Machine-learning estimates, not calculations

According to estimated HSE06, Fe on Si's site next to interstitial O in alpha-quartz SiO2 (P3221) has a binding energy (positive if they attract) (Fe_Si(-1) + O_i(-2) → Fe_Si–O_i(-3)) of -1.23 eV.
At the ML-HSE06 level, a titanium atom occupying a gallium lattice site adjacent to a cobalt interstitial in wurtzite gallium(III) nitride shows a binding energy (positive if they attract) (Ti_Ga(0) + Co_i(+1) → Ti_Ga–Co_i(+1)) of 0.41 eV.